These calculated values have been blurred a little, so none is exact

We ran approximate hybrid DFT (HSE06) on substitutional arsenic on the nitrogen site neighboring substitutional manganese on the gallium site (AsN–MnGa) in GaN and found that its binding energy (positive if they attract) (As_N(0) + Mn_Ga(-1) → As_N–Mn_Ga(-1)) is -0.08 eV.
We ran approximate hybrid DFT (HSE06) on substitutional nitrogen on the oxygen site neighboring substitutional silicon on the germanium site (NO–SiGe) in rutile GeO2 (P4_2/mnm, #136) (remark: N_O–Si_Ge(+5) may not be converged; N_O–Si_Ge(+4) has rearranged away from the named sites) and found that its transition level above valence band (+5/+4) is -0.07 eV.